Read every value below as a machine-learned estimate of what the stated method would give, not as a calculation or measurement. Some random noise has been added.

What does ML-predicted r²SCAN+rVV10 give for the relaxed film-substrate work of separation of the interface between Mo (110) and TaN (001) (rock salt structure) containing hydrogen at an areal density of 2.1 nm^-2 (remark: this method has passed no lab check, and failed one on pairs that react)? about 3.4 J/m².
The ML-predicted r²SCAN prediction for the impurity-modified work of separation of TiSi2 (010) (C54 structure) covered first with 0.62 ML of aluminum and then with Ta (110) (remark: not checked against measurements) is 2.7 J/m².
With exchange and correlation described by ML-predicted r²SCAN, the relaxed work of separation (cost per unit area of detaching the film, with the impurity on the more favourable face) for Nb (110) bonded to HfO2 (-111) (baddeleyite structure) with 0.45 ML of chromium in between (remark: not checked against measurements) is about 1.3 J/m².
ML-predicted r²SCAN puts the relaxed separation energy per unit area for the interface between Cu (001) and TaN-terminated Ta2N (-12-11) (ε-Fe2N type) containing 0.19 ML of nitrogen (remark: not checked against measurements) at 2.22 J/m².
The ML-predicted r²SCAN data give the relaxed work of separation for Rh (001) deposited over fluorine impurities at 1.0e15 cm⁻² on ZnGa2O4 (001) (spinel type) (remark: not checked against measurements) as about 0.42 J/m².
